Formula, Space group, System, Functional, Remark, Result
Hf₅Fe₄Ru, "P4/mmm, no. 123", -, ML-r²SCAN, -, Drude plasma energy ħΩ_p 3.17 eV
RbTaN2, R-3, (11-20) surface, an ML model of the study of adsorption in HSE06 (starting from r2SCAN+rVV10's structures), -, ΔE_O* (HSE06) -0.09 eV
NiCuGa, "Fmmm, no. 69", "diffusion of interstitial Ga, path: the easiest", ML-r2SCAN on a learned potential's paths, -, diffusion energy barrier 0.38 eV
orthorhombic NiGe(011) on a monoclinic MnPS₃(001) substrate, -, -, ML-r2SCAN+rVV10 with HSE06 band edges, this method failed a lab check, φ_Bn 0.78 eV
Sc₅Si₃/ZnO(0001) metal-semiconductor junction, -, -, ML-r2SCAN with HSE06 band edges, this method failed a lab check, φ_Bn -0.51 eV
glassy Se₀.₅₆P₀.₁₇Te₀.₁₇As₀.₁, -, -, ML-r²SCAN, a learned potential made the glass, static relative permittivity 14.6
NbSCl, "Pmmn, no. 59", -, ML-rev-vdW-DF2, -, estimated energy gap 0.00 eV
glassy Ga₀.₄₁Ti₀.₃₃In₀.₂₆Ox, -, -, ML-r²SCAN, a learned potential made the glass, static relative permittivity 16.8